Surrogate-model predictions

Compound; Functional; Ideal work of separation [J m-2]
Cmcm HfGe2(010) on Pm-3m LaPd3(100); estimated r2SCAN+rVV10; 3.2
tetragonal Cu₂HgSiTe₄(001) on orthorhombic LaYO₃(100); estimated r2SCAN+rVV10; 0.79